Surrogate-model predictions

crystal  space group  case  method  result
SiC  P63mc  Ca migration by the interstitial mechanism, 4H, charge +2  surrogate r2SCAN  migration barrier 2.26 eV
CdTe  F-43m  Sb in interstitial configuration, q = 0, zinc-blende  surrogate r2SCAN  hopping barrier for long-range diffusion 0.53 eV
GaP  F-43m  Re migration by the interstitial mechanism, zinc-blende, charge -1  surrogate r2SCAN  diffusion barrier 1.14 eV
GeO2  -  interstitial Co carrying total charge +3, rutile  ML-predicted r2SCAN  activation energy for migration 2.05 eV